According to ML-r2SCAN+rVV10 and r2SCAN, Ca3 Sn1 Te4 (Immm) has a highest infrared-active longitudinal optical mode frequency of 211 cm⁻¹.

According to ML-r2SCAN and r2SCAN+rVV10, In3AsP2 (Cc) has a highest infrared-active longitudinal optical mode frequency of 334 cm⁻¹.

According to ML-r²SCAN, Cu2 Se4 Si1 Sr1 (Pmn2_1) has a highest infrared-active longitudinal optical mode frequency of 432 cm⁻¹.

At the ML-r2SCAN and r2SCAN+rVV10 level, Rb1 Se2 Tb1 (R-3m) shows a highest infrared-active longitudinal optical mode frequency of 201 cm⁻¹.

At the ML-r²SCAN level, Bi2 Br4 O1 (C2/c) shows a highest infrared-active longitudinal optical mode frequency of 504 cm⁻¹.

At the ML-r2SCAN+rVV10 and r2SCAN level, SrAu2SiS4 (I222) shows a highest infrared-active longitudinal optical mode frequency of 519 cm⁻¹.

According to ML-r²SCAN, O8 Sn1 Zr3 (I-42m) has a highest infrared-active longitudinal optical mode frequency of 748 cm⁻¹.

At the ML-r²SCAN level, NdSrF5 (P1) shows a highest infrared-active longitudinal optical mode frequency of 467 cm⁻¹.

According to ML-r²SCAN, O4 Se1 Th1 (R-3) has a highest infrared-active longitudinal optical mode frequency of 816 cm⁻¹.

At the ML-r²SCAN level, Cu4 Ge1 O4 S1 (P2_13) shows a highest infrared-active longitudinal optical mode frequency of 815 cm⁻¹.

According to ML-r2SCAN+rVV10 and r2SCAN, Ag1 Bi1 Cd2 S4 (P1) has a highest infrared-active longitudinal optical mode frequency of 320 cm⁻¹.

At the ML-r²SCAN level, As2 Mg1 O8 Zn2 (P2_1/c) shows a highest infrared-active longitudinal optical mode frequency of 941 cm⁻¹.

At the ML-r2SCAN+rVV10 and r2SCAN level, Br4 Cd1 I6 Na4 Zr2 (P-4) shows a highest infrared-active longitudinal optical mode frequency of 229 cm⁻¹.

According to ML-PBEsol+U, CaV3O8 (P21/m) has a highest infrared-active longitudinal optical mode frequency of 1041 cm⁻¹.

According to ML-r2SCAN+rVV10 and r2SCAN, F8 O1 Sb2 (C2/m) has a highest infrared-active longitudinal optical mode frequency of 859 cm⁻¹.

At the ML-r2SCAN+rVV10 and r2SCAN level, ordered CdSnSb1.5P0.5 (C2) shows a highest infrared-active longitudinal optical mode frequency of 318 cm⁻¹.

According to ML-r²SCAN, YAl(BO3)2 (R-3) has a highest infrared-active longitudinal optical mode frequency of 1428 cm⁻¹.

According to ML-r2SCAN and r2SCAN+rVV10, Cd1 S1 Se2 Si1 (C222_1) has a highest infrared-active longitudinal optical mode frequency of 545 cm⁻¹.

According to ML-r²SCAN, Cl12 Ge1 S2 (R3) has a highest infrared-active longitudinal optical mode frequency of 491 cm⁻¹.

At the ML-r2SCAN and r2SCAN+rVV10 level, P2 S7 Sn1 (Fddd) shows a highest infrared-active longitudinal optical mode frequency of 626 cm⁻¹.

According to ML-r2SCAN+U and HSE06, Co1 Mn1 O6 Sc2 (P2_1/c) has a highest infrared-active longitudinal optical mode frequency of 731 cm⁻¹.

According to ML-PBEsol+U, Cu1 Ra1 S3 Tm1 (Cmcm) has a highest infrared-active longitudinal optical mode frequency of 311 cm⁻¹.

According to ML-r2SCAN+rVV10 and r2SCAN, Bi1 O3 Sb1 (P2_1/c) has a highest infrared-active longitudinal optical mode frequency of 672 cm⁻¹.

According to ML-r²SCAN, Ba2 Nd1 O6 Sb1 (P2_1/c) has a highest infrared-active longitudinal optical mode frequency of 686 cm⁻¹.

According to ML-r2SCAN+U and HSE06, La3SmO6 (P-62m) has a highest infrared-active longitudinal optical mode frequency of 570 cm⁻¹.

At the ML-r²SCAN level, orthorhombic LaBO3 shows a highest infrared-active longitudinal optical mode frequency of 1401 cm⁻¹.

At the ML-r2SCAN+rVV10 and r2SCAN level, Br9 Rb3 Sb2 (P-3m1) shows a highest infrared-active longitudinal optical mode frequency of 214 cm⁻¹.

At the ML-r2SCAN and HSE06 level, Ag1 F4 Ge1 (P2_1/c) shows a highest infrared-active longitudinal optical mode frequency of 664 cm⁻¹.

At the ML-r²SCAN level, NbO(AsO4) (Pna21) shows a highest infrared-active longitudinal optical mode frequency of 1044 cm⁻¹.

At the ML-r2SCAN and r2SCAN+rVV10 level, SF4 (P212121) shows a highest infrared-active longitudinal optical mode frequency of 963 cm⁻¹.

According to ML-r2SCAN+rVV10 and r2SCAN, Y3AgSnSe7 (P63) has a highest infrared-active longitudinal optical mode frequency of 268 cm⁻¹.

At the ML-r2SCAN and r2SCAN+rVV10 level, In5 Se11 Sn1 Tl3 (Imma) shows a highest infrared-active longitudinal optical mode frequency of 231 cm⁻¹.